# Values estimated by a neural network (not first-principles results)

| Formula | Space group | Case | Method | Lattice thermal conductivity [W/(m K)] |
|---|---|---|---|---|
| MgGaTlO4 | Imma | at 300 K | ML-r2SCAN meta-GGA | 12 |
| La2EuTe4 | I-42d, No. 122 | at T = 300 K | ML-r2SCAN meta-GGA | 1.3 |
| SrSiP2 | P2_1/c, No. 14 | at T = 300 K | ML-r2SCAN meta-GGA | 1.9 |
| SrGa2Te2Se2 | Cccm, No. 66 | at T = 300 K | ML-r²SCAN+rVV10 | 1.5 |
| ScMn2O5 | Pbam, No. 55 | at T = 300 K | ML-r²SCAN+U | 6 |
| CrAsS4 | P-1, No. 2 | at T = 300 K | ML-r²SCAN+rVV10 | 5 |
| Na2Sb4O11 | R-3c | at 300 K | ML-r2SCAN meta-GGA | 3.1 |
| Ba3SbN | P6_3/mmc, No. 194 | at T = 300 K | ML-r²SCAN+rVV10 | 1.6 |